Estimated by a model fitted to DFT

[surrogate r2SCAN+rVV10] orthorhombic Sr3GeO(010) on top of cubic YN(100): work of separation W_sep = 0.92 J/m^2
[surrogate r2SCAN+rVV10] orthorhombic Ru2Si(010) on top of tetragonal FePt(100): work of separation W_sep = 4.46 J/m^2
[surrogate r2SCAN+rVV10] tetragonal Ti4O5(100) on top of hexagonal ScTe(10-10): work of separation W_sep = 1.1 J/m^2
[surrogate r2SCAN+rVV10] ReB2(11−20) with a Rh(111) overlayer (remark: this method has passed no lab check, and failed one on pairs that react): work of separation W_sep = 5.24 J/m^2
[surrogate r2SCAN+rVV10] Pm-3m HoRh(110) on I-42d CdGeAs2(110) (remark: this method failed a lab check: work of separation): work of separation W_sep = 2.15 J/m^2
[surrogate r2SCAN+rVV10] face-centered cubic Au(100) on top of cubic ZrOS(100) (remark: this method failed a lab check: work of separation): work of separation W_sep = 1.45 J/m^2
[surrogate r2SCAN+rVV10] cubic CoSi2(111) on top of rhombohedral Ga3PO7(11-20) (remark: this method failed a lab check: work of separation): work of separation W_sep = 2.16 J/m^2
[surrogate r2SCAN+rVV10] P4/mmm FePt(001) on P6/mmm NbAu2(11-20): work of separation W_sep = 4.78 J/m^2
[surrogate r2SCAN+rVV10] trigonal V6C5(0001) on top of hexagonal TaS2(0001): work of separation W_sep = 1.54 J/m^2
[surrogate r2SCAN+rVV10] cubic Mo3Si(110) on top of hexagonal NbN(10-10): work of separation W_sep = 3.4 J/m^2
[surrogate r2SCAN+rVV10] tetragonal TiGa3(001) on top of hexagonal LaGa2(10-12): work of separation W_sep = 2.08 J/m^2
[surrogate r2SCAN+rVV10] cubic ScN(100) on top of calcium ferrite-type SrIn2O4(001): work of separation W_sep = 2.17 J/m^2